Nb5MoC6 [Cmcm], (010) surface
functional: ML-r²SCAN
surface formation energy: 1.54 J/m²

Mo57Zr24P19 metallic glass
functional: ML-r²SCAN
remark: a learned potential made the glass
formation energy relative to the pure elements: -0.25 eV per atom